Estimates only: a machine-learned model predicted what each named method would give, and no value below is a calculation or measurement. Some random noise has been added.

For reference, the ML-estimated r2SCAN energy of segregation (dopant at the optimal interface site minus dopant in the semiconductor) for an interface between Zr2Cu and Si(001) containing the Ti interstitial (remark: an idealized interface) is -1.9 eV.
Next is a film of Au(111) on AlF3(01-12) (rhombohedral trifluoride structure) with S impurities at 4.9e14 cm⁻² at the interface (remark: not checked against measurements), where ML-estimated r2SCAN puts the interfacial work of separation (both surfaces relaxed, impurity retained by the one that binds it more strongly) at 0.0 J/m².
The binding energy (separated minus paired, all defects neutral) that ML-estimated HSE06 assigns to silicon containing one Li atom in an interstitial position and the Ru-on-Si substitution as nearest neighbours is about 1.27 eV.
If you need the defect-pair binding energy for one Li atom in place of a host In atom immediately neighbouring an interstitial Sc atom in InGaAs2 (remark: all defects neutral), ML-estimated HSE06 gives 2.1 eV.
The work of separation after relaxation for an interface holding 6.9 atoms of O per square nanometre between Au(111) and CuAl2-type Ta2Si(112) (remark: this method has passed no lab check, and failed one on pairs that react), according to ML-estimated r2SCAN+rVV10, is 1.08 J/m2.
In ML-estimated HSE06, the pair binding energy associated with one B atom in an interstitial position in the first coordination shell of Ni at an interstitial site in SiGe (F-43m) (remark: all defects neutral) is 1.76 eV.
The table lists the ML-estimated HSE06 interstitial detachment energy (cost of moving the added interstitial far from the cluster, all species neutral) for an extra Cr atom between lattice sites added to a single BV defect in silicon as 3.7 eV.
According to ML-estimated HSE06, the pair dissociation energy (energy needed to split the neutral pair into isolated neutral defects) for an interstitial Fe atom adjacent to one Pt atom in an interstitial position in Si (Fd-3m) equals 1.0 eV.
The interface segregation energy that ML-estimated r2SCAN assigns to one Fe atom in an interstitial position sitting between the ScRu film and the Si(001) surface (remark: an idealized interface) is about -2.39 eV.
Using ML-estimated r2SCAN, we find that the bulk-to-interface transfer energy (dopant energy at the best interface site minus that in the semiconductor) for an interface between ScNi5 (relaxed from COD 1523295) and SiGe(110) containing one Al atom in an interstitial position (remark: an idealized interface) is -2.78 eV.
The ML-estimated HSE06 number for the neutral binding energy (referenced to the two isolated neutral defects, positive if pairing is favoured) of the nearest-neighbour pair of the O_i defect and a single Mn atom replacing Si in silicon is 0.5 eV.
[ML-estimated HSE06] The complex binding energy (sum of the two neutral formation energies minus that of the neutral pair) for Y occupying one Si site next to a substitutional Mg atom in silicon is 2.38 eV.
Checked the ML-estimated HSE06 binding energy for the Br-on-O substitution with Ni occupying one Hf site as its nearest neighbour in hafnon, HfSiO4 (remark: all defects neutral) and got 6.37 eV.
Density functional theory with ML-estimated HSE06 puts the pair binding energy (neutral charge states, negative if unbound) for F at a site normally held by O adjacent to Fe at an interstitial site in Sc2O3 (Ia-3) at -0.3 eV.
